Estimates for ideal, clean interfaces

{"compound": "cubic LiCl(100) on top of monoclinic NdS2(100)", "method": "ML-estimated r²SCAN+rVV10", "work of separation per unit area [J/m2]": 0.4}
{"compound": "hexagonal Zn(0001) on top of hexagonal BaAg5(0001)", "method": "ML-estimated r²SCAN+rVV10", "work of separation per unit area [J/m2]": 1.6}
{"compound": "hexagonal YCu5(0001) on top of pyrite-type PdAs2(111)", "method": "ML-estimated r²SCAN+rVV10", "work of separation per unit area [J/m2]": 2.9}
{"compound": "fcc Au(100) on top of monoclinic CuAl(001)", "method": "ML-estimated r²SCAN+rVV10", "work of separation per unit area [J/m2]": 3.1}
{"compound": "Pm-3m SrTl(111) on Fm-3m NiSi2(111)", "method": "ML-estimated r²SCAN+rVV10", "work of separation per unit area [J/m2]": 1.6}
{"compound": "monoclinic Ni3Sn4(001) on top of orthorhombic As2O5(100)", "method": "ML-estimated r²SCAN+rVV10", "remark": "this method failed a lab check: work of separation", "work of separation per unit area [J/m2]": 2}
{"compound": "trigonal Co2AlSi2(0001) on top of A15 Nb3Te(110)", "method": "ML-estimated r²SCAN+rVV10", "work of separation per unit area [J/m2]": 4.5}
{"compound": "Fd-3m MgAl2O4(110) on R-3m NaYS2(10-14)", "method": "ML-estimated r²SCAN+rVV10", "work of separation per unit area [J/m2]": 1.2}